Predictions of a model fitted to DFT for known or invented materials (not simulated directly).

We ran ML-DFT-r2SCAN on AuAgCs2 (Amm2) and found that its Re εr at 633 nm wavelength is -0.1.
When Bi2HfBa (R-3m) is calculated with ML-r2SCAN+rVV10, the Re εr at 633 nm wavelength is 3.9.
When Pd2P3Sn2 (C2/m) is calculated with ML-DFT-r2SCAN, the Re εr at 633 nm wavelength is 4.0.
When SnZn3Au4Ca2 (P-4m2) is calculated with ML-DFT-r2SCAN, the Re εr at 633 nm wavelength is -16.9.
We ran ML-DFT-r2SCAN on CaMo2Sb2 (P4/nmm) and found that its Re εr at 633 nm wavelength is 10.7.
We ran ML-DFT-r2SCAN on Hf2Pt3Cu (P4mm) and found that its Re εr at 633 nm wavelength is 8.8.
We ran ML-DFT-r2SCAN on TiFe2Ge3Pd3Pt6 (P1) and found that its Re εr at 633 nm wavelength is 2.3.
We ran ML-DFT-r2SCAN on Rh14IrZn7Al7Ti3La7 (I-4m2) and found that its Re εr at 633 nm wavelength is 0.7.